Estimated by a model fitted to DFT

With ML-predicted r2SCAN+rVV10, we obtain for Rh(001) on Mg-ended MgB2(0001) (aluminium diboride structure) (remark: this method has passed no lab check, and failed one on pairs that react) a work of separation (WoS) of 4.33 J/m^2. With ML-predicted r2SCAN+rVV10, we obtain for Im-3m Nb(111) on P63/mmc BN(0001) (remark: this method failed a lab check: work of separation) a work of interfacial separation of 0.57 J/m^2.